Machine-learning estimates, not calculations

ML-predicted HSE06 predicts that antimony in place of one indium atom paired with tellurium at a phosphorus site in zinc-blende InP in F-43m has a pair binding energy (Sb_In(+1) + Te_P(+1) + e⁻ → Sb_In–Te_P(+1)) of -0.11 eV.
ML-estimated HSE06 gives a complex of Si substituting for Ga and Zr in place of one Ga atom in ZB GaAs a neutral binding energy of -0.22 eV.
ML-HSE06 predicts that a complex of the K-on-Cu substitution and substitutional Sc on the Cu site at nearest-neighbour separation in cuprite Cu2O has a reaction energy gain for K_Cu(0) + Sc_Cu(+2) → K_Cu–Sc_Cu(+2) of 0.2 eV.
ML-predicted HSE06 predicts that the Te_Si-V_Si complex in 4H-SiC has an equilibrium binding energy at the conduction band's bottom of 2.33 eV.
surrogate HSE06 predicts that the Mg_Ti-Co_i complex in rutile TiO2 has a binding energy with the Fermi level at mid-gap of 0.48 eV.
ML-estimated HSE06 predicts that a complex of barium in place of one hafnium atom and a Be_Hf substitution in monoclinic HfO2 has a pair binding energy (Ba_Hf(-2) + Be_Hf(-2) → Ba_Hf–Be_Hf(-4)) of 0.29 eV.
ML-predicted HSE06 predicts that Sc substituting for Ga and substitutional Ba on the Ga site side by side in wurtzite GaN has a stabilization energy of the pair in Ba_Ga(+1) + Sc_Ga(0) → Ba_Ga–Sc_Ga(+1) of 0.18 eV.
estimated HSE06 predicts that C substituting for Al next to Fe replacing an Al atom in α-Al2O3 has a neutral complex dissociation energy of 1.79 eV.
estimated HSE06 predicts that interstitial Cl paired with C on the O sublattice at nearest-neighbour distance in β-Ga2O3 has a neutral complex dissociation energy of 1.01 eV.
ML-estimated HSE06 predicts that Si occupying one O site directly beside an interstitial Cr atom in monoclinic ZrO2 in P21/c has an association energy for Si_O(+6) + Cr_i(+2) → Si_O–Cr_i(+8) of -1.34 eV.
estimated HSE06 predicts that La on Mg's site next to Re on Mg's site in MgO in Fm-3m has a charge-neutral pair binding energy of 1.4 eV.
surrogate HSE06 gives a pair made of the vanadium interstitial and a vacancy on the Ge sublattice in alpha-quartz GeO2 an E_bind (energy cost of separating the pair) for V_{Ge}′′ + vanadium_{i}^{×} ⇌ (V_{Ge}-vanadium_{i})′′ of 5.67 eV.
ML-estimated HSE06 predicts that Ga on La's site next to Hf on La's site in rhombohedral LaAlO3 has a binding energy (positive if they attract) (Ga_La(-2) + Hf_La(+1) → Ga_La–Hf_La(-1)) of 0.52 eV.
ML-predicted HSE06 predicts that a complex of a missing Sc atom and a Cu_i interstitial in bixbyite Sc2O3 has a fixed-charge binding energy for v_Sc(-3) + Cu_i(+1) → v_Sc–Cu_i(-2) of 2.37 eV.
ML-HSE06 predicts that Be substituting for B next to P substituting for N in cubic BN has a binding energy (positive if they attract) (Be_B(-1) + P_N(+1) → Be_B–P_N(0)) of 0.81 eV.
estimated HSE06 predicts that O on S's site next to P on Mo's site in 2H-MoS2 in P63/mmc has a binding energy (positive if they attract) (Fermi level at the valence band's top) of 0.16 eV.
estimated HSE06 gives a complex of B on the Zn site and a H atom at an interstitial site in zinc-blende ZnS a binding energy (attraction positive) for B_Zn(+1) + H_i(-1) → B_Zn–H_i(0) of 1.6 eV.
ML-predicted HSE06 predicts that the Ga_Sn-Sr_Sn complex in α-SnO in P4/nmm has a binding energy (positive if they attract) (Ga_Sn(0) + Sr_Sn(0) → Ga_Sn–Sr_Sn(0)) of 0.1 eV.
ML-predicted HSE06 predicts that a single Ca atom replacing Si immediately neighbouring the H interstitial in alpha-quartz SiO2 has a binding energy associated with Ca_Si(+1) + H_i(+1) → Ca_Si–H_i(+2) of 1.09 eV.
surrogate HSE06 gives one Si atom in place of a host As atom paired with an extra Li atom between lattice sites at nearest-neighbour distance in cubic BAs in F-43m a E_B (neutral) of 2.47 eV.
ML-HSE06 predicts that C at an interstitial site with a single F atom replacing O as its nearest neighbour in wurtzite ZnO has a binding energy (positive if they attract) (F_O(+1) + C_i(0) → F_O–C_i(+1)) of 0.3 eV.
ML-predicted HSE06 gives the Mg_Hf-Mn_Hf pair in hafnon, HfSiO4 a binding energy at E_F = the valence band's top of -0.47 eV.
surrogate HSE06 predicts that a complex of Hf substituting for Sr and an extra, interstitial Be atom in tetragonal SrTiO3 in I4/mcm has a binding energy (Fermi level at the conduction band's bottom) of 0.31 eV.
estimated HSE06 predicts that Mn occupying one In site immediately neighbouring the O_i defect in crystalline InGaZnO4, with Ga and Zn ordered in rows has a binding energy for E_F pinned at mid-gap of 0.44 eV.
estimated HSE06 gives Al on the Ge site paired with Cr replacing a Ge atom in α-Ge a charge-neutral pair binding energy of 0.05 eV.
ML-HSE06 predicts that the nearest-neighbour pair of an empty Ga lattice site and the V_In defect in In0.5Ga0.5As, with In and Ga in alternate (001) planes (the real alloy is mostly random) has an energy lowering upon pairing, v_Ga(-1) + v_In(-1) → v_Ga–v_In(-2) of 0.79 eV.
estimated HSE06 gives the As_Ge-Fe_Si pair in SiGe, ordered as zinc blende (the real alloy is random) a neutral binding energy of 0.38 eV.
ML-HSE06 gives Nb on In's site next to Si on In's site in cubic In2O3 a binding energy in the neutral charge state of -0.08 eV.